| Crystal | Symmetry | Case | Theory | Remark | Result |
|---|---|---|---|---|---|
| In2Se5 | C2/c, No. 15 | - | ML-r²SCAN+rVV10 | - | ρ 5.31 g/cm³ |
| Mg3CoTe8 | R-3m, No. 166 | - | ML-r²SCAN+rVV10 | - | transport spin polarization 4 % |
| Mg3HgS4 | Pmn21, No. 31 | Co on the Mg site | ML-r²SCAN with HSE06 band edges | further charges may be stable | (−1/0) charge transition level below the CBM 0.08 eV |
| Pb3O4 | P21/c | - | ML-hybrid DFT (HSE06) | - | RI 2.40 |
| HfZrS6 | Pm | - | ML-r²SCAN+rVV10 | - | average phonon frequency ⟨ω⟩ 238 cm^-1 |
| Bi(0001)/Pd2Si(11−21) interface | - | - | ML-r²SCAN+rVV10 | this method failed a lab check | equilibrium contact angle 0 degrees |
| Ca5B4TeO14 | P4/mnc, No. 128 | for T = 300 K | ML-DFT (r2SCAN) | - | lattice thermal conductivity at a grain size of 100 nm 1.31 W/m·K |
| Y2CoGeO6 | P21/c | - | ML-r²SCAN+U | - | phonon cut-off frequency ν_max 690 cm^-1 |
| Rh3Pt2Ag | P4/mmm | - | ML-DFT (r2SCAN) | - | S-wave velocity V_S 2.49 km s⁻¹ |
| Y4ZnNi4P3Ir3 | P213, No. 198 | - | ML-DFT (r2SCAN) | - | reflectivity for light of wavelength 450 nm 47.8 % |
| InGaTe4As2 | Pna21, No. 33 | - | ML-r²SCAN+rVV10 | - | elastic tensor component C11 46 GPa |
| Sc2Mg5Y | Amm2, No. 38 | - | ML-DFT (r2SCAN) | - | negative ratio of transverse to axial strain 0.275 |
| Y2NiSn2 | Pmc21, No. 26 | - | ML-DFT (r2SCAN) | - | density of states at the Fermi level with spin-orbit coupling 0.547 per eV per atom |
| Mg3PtNi4 | P4/mmm, No. 123 | - | ML-DFT (r2SCAN) | - | Debye temperature 383 K |
| ScMgSnFe | P4mm, No. 99 | - | ML-DFT (r2SCAN) | - | interband contribution to ε_2 at 1 eV 32.4 |
| CaZnCdCuN2 | P4/mmm, No. 123 | - | ML-DFT (r2SCAN) | - | unscreened plasma energy of the conduction electrons 3.61 eV |